Estimated by a model fitted to DFT

Task: estimate the estimated HSE06 result for Ba on Si's site next to Cl on N's site in Si2N2O (space group Cmc21).
Answer: energy released by the reaction Ba_Si(-1) + Cl_N(+2) → Ba_Si–Cl_N(+1) 3 eV

Task: estimate the ML-estimated HSE06 result for the nearest-neighbour configuration of an interstitial F atom and the Zr-on-Al substitution in α-Al2O3 (remark: shallow levels aren't counted).
Answer: ε(+2/+1) referenced to the valence band edge 0.24 eV

Task: estimate the surrogate HSE06 result for a germanium atom occupying a gallium site next to a Co_i interstitial in zinc-blende GaAs.
Answer: complex binding energy, Ge_Ga(+1) + Co_i(+1) + 2 e⁻ → Ge_Ga–Co_i(0) -0.18 eV

Q: What does ML-predicted HSE06 give for Al on C's site next to interstitial Cl in 4H-SiC?
A: The binding energy in the neutral charge state is 3.07 eV.

Q: What does surrogate HSE06 give for a complex of Hf at a Si site and a P atom occupying a Si site in β-Si3N4 (remark: shallow levels aren't counted)?
A: The transition level below conduction band (+1/-1) is 2.15 eV.

Q: What does ML-predicted HSE06 give for one Sr atom in place of a host Ga atom and an extra Na atom between lattice sites on neighbouring sites in wurtzite GaN (space group P63mc)?
A: The binding energy (positive if they attract) (Sr_Ga(0) + Na_i(+1) → Sr_Ga–Na_i(+1)) is 0.34 eV.

Q: What does surrogate HSE06 give for a nearest-neighbor pair of an Y atom occupying a B site and substitutional Na on the B sublattice in bulk hexagonal BN (remark: shallow levels aren't counted)?
A: The depth of the 0/-1 level below the CBM is 3.15 eV.

Q: What does ML-estimated HSE06 give for Re at a Zn site paired with interstitial K in wurtzite ZnO (space group P63mc) (remark: shallow levels aren't counted)?
A: The ε(+4/+3) above the valence band maximum is 0.73 eV.

Q: What does ML-HSE06 give for a complex of P in place of one O atom and a vacancy on the Hf site in monoclinic HfO2?
A: The binding energy associated with P_O(+3) + v_Hf(-4) → P_O–v_Hf(-1) is 5.5 eV.

Task: estimate the ML-estimated HSE06 result for the +1 state of mobile interstitial Re in crystalline InGaZnO4, with Ga and Zn ordered in rows.
Answer: long-range migration barrier 1.48 eV

Q: What does surrogate r2SCAN give for Se on N moving with a neighbouring V_N in the -2 charge state in AlN (space group P63mc) (wurtzite)?
A: The migration barrier is 4.93 eV.

Q: What does surrogate HSE06 give for the interstitial Cu atom [+2] in SiO2 (α-quartz)?
A: The energy barrier for diffusion (excluding formation) is 0.1 eV.

Q: What does estimated HSE06 give for Mo on Be's site next to interstitial N in wurtzite BeO (remark: shallow levels aren't counted)?
A: The E_C − ε(-2/-3) is 1.98 eV.

Task: estimate the surrogate HSE06 result for the first-neighbour pair formed by a single Sn atom replacing Sc and substitutional La on the Sc site in cubic Sc2O3 (space group Ia-3) (remark: shallow levels aren't counted).
Answer: transition level above valence band (+2/+1) 0.25 eV

Task: estimate the estimated HSE06 result for the Ti_Zr substitutional defect as a nearest neighbour of substitutional In on the Zr site in baddeleyite (ZrO2) (remark: shallow levels aren't counted).
Answer: transition level above valence band (-1/-2) 3.98 eV

Task: estimate the surrogate HSE06 result for the nearest-neighbour pair of the Cl_O substitutional defect and one Be atom in place of a host In atom in bixbyite In2O3.
Answer: binding energy with the Fermi level at the conduction band's bottom 1.37 eV

Q: What does ML-predicted r2SCAN give for the N_Si–V_Si complex carrying total charge +1 in Si (diamond-cubic)?
A: The activation energy for migration is 2.75 eV.

Task: estimate the estimated HSE06 result for a nearest-neighbor pair of a Zn_Ge substitution and beryllium replacing a germanium atom in α-Ge.
Answer: binding energy of the pair in charge state -1 -0.29 eV

Task: estimate the ML-estimated HSE06 result for a complex of Mo replacing a Hf atom and Y replacing a Hf atom in hafnon, HfSiO4 (remark: shallow levels aren't counted).
Answer: transition level above valence band (-1/-2) 5.35 eV

Q: What does ML-estimated HSE06 give for Ag on the La site next to Cl in place of one O atom in hexagonal La2O3?
A: The charge-conserving binding energy for Ag_La(-2) + Cl_O(0) → Ag_La–Cl_O(-2) is 1.22 eV.

Q: What does surrogate r2SCAN give for vacancy-mediated Cd_Ti (V_Ti partner) in TiC (rock-salt)?
A: The migration enthalpy is 4.72 eV.

Task: estimate the surrogate r2SCAN result for As_O bound to a nearest-neighbour O vacancy [+3] in garnet Y3Al5O12.
Answer: migration barrier 2.26 eV

Task: estimate the surrogate HSE06 result for the Ga_P-V_P pair in zinc-blende InP.
Answer: E_B (neutral) 1.21 eV

Task: estimate the ML-predicted HSE06 result for S on O's site next to Sc on Ga's site in β-Ga2O3.
Answer: binding energy (positive if they attract) (S_O(+4) + Sc_Ga(0) + h⁺ → S_O–Sc_Ga(+5)) 0.24 eV